formula & space group & system & theory & remark & result \\
\hline
Sc$_2$Rh$_4$AlTa$_3$ & P1 & - & ML-r²SCAN & - & incompressibility 182 GPa \\
Mo & - & neutral vacancy, Mo-rich & ML-r²SCAN & - & E$_f$ 3.19 eV \\
BiY$_3$Te$_6$ & R$\bar{3}$m & tellurium diffusing interstitially, path: the easiest & ML-r2SCAN+rVV10 on a learned potential's paths & - & migration barrier 0.49 eV \\
Ga$_{0.5}$In$_{0.5}$P–GaSb$_{0.4375}$P$_{0.5625}$ heterointerface on a (110) Cd$_{0.0625}$Mg$_{0.9375}$Se substrate & - & - & ML-HSE06+SOC & this method failed a lab check & VBO (In$_{0.5}$Ga$_{0.5}$P − GaP$_{0.5625}$Sb$_{0.4375}$) -0.58 eV \\
Sc$_{12}$Si$_3$ReO$_{28}$ & C2 & - & ML-r²SCAN & - & rigidity modulus 73 GPa \\
indium phosphide (100)/CaMg$_2$Bi$_2$(0001) heterojunction & - & - & ML-r2SCAN+rVV10 with HSE06 band edges & - & VBO (InP − CaMg$_2$Bi$_2$) -1.12 eV \\
BaSnGe & P3m1 & - & ML-HSE & - & predicted band gap 0.03 eV \\
Ca2PH & Cmcm & - & ML-r²SCAN & - & incompressibility 47.6 GPa \\
BaAg$_8$S$_5$ & P2$_1$/m & - & ML-r²SCAN & - & electron effective mass m* 0.221 m₀ \\
Hf$_{0.6}$Y$_{0.4}$O$_{1.8}$/4H-SiC interface & - & - & ML-r2SCAN with hybrid band edges & a learned potential made the glass; this method failed a lab check & conduction band discontinuity (Hf$_{0.6}$Y$_{0.4}$O$_{1.8}$ relative to 4H-SiC) 0.59 eV \\
BeZn$_3$Ga$_2$Te$_5$O & Pm & (001) slab & ML-r2SCAN+rVV10 & - & ionization potential 5.16 eV \\
Ba$_2$Mg$_2$V$_6$ZnSeO$_{24}$ & P4 & - & ML-r2SCAN+U & - & rigidity modulus 28.9 GPa \\